compound, symmetry, case, theory, remark, result
ordered LiTa₀.₅Nb₀.₅O₃, R3, "point defect Cr_Li, growth conditions most conducive to defect formation", ML-r²SCAN with HSE06 band edges, further charges may be stable, formation energy (EF = Eg/2) -2.22 eV
Ca3Ge2F14, R-3, -, ML-r²SCAN+rVV10, -, valence-band hole effective mass 19.2 m_e